Learned estimates of DFT results for known or invented materials:

Q: What does ML-r2SCAN+rVV10 give for monoclinic VSnO3Cl (P2_1)?
A: The estimated energy gap is 0.69 eV.

Task: estimate the ML-r2SCAN+rVV10 result for the NbP(001)/SrO(100) interface (remark: this method failed a lab check).
Answer: work of interfacial separation 1.23 J/m^2

Q: What does ML-r2SCAN+rVV10 give for tetragonal Cs2PBr5 (116) (I4mm) (from the bulk band edges)?
A: The ionisation energy is 5.85 eV.

Task: estimate the ML model of a learned potential result for amorphous Si26Te12Ga20S42.
Answer: specific mass 3.00 g/cm3